# Approximate values from a learned model for known or invented materials (not simulated directly)

We ran ML-r²SCAN+rVV10 on Br10 Hf2 I2 K1 Rb3 [I4mm, No. 107] and found that its electron density-of-states effective mass is 3.7 m_e.